# ML estimates (not calculations)

[ML-r²SCAN+rVV10 with HSE06 band edges] 1L-MoTe2 in contact with PtTe2 (remark: this method failed a lab check): n-type Schottky barrier = 0.62 eV
[ML-r²SCAN+rVV10 with HSE06 band edges] 1L-PbI2 in contact with Mo (110) (remark: this method failed a lab check): n-type Schottky barrier = 1.05 eV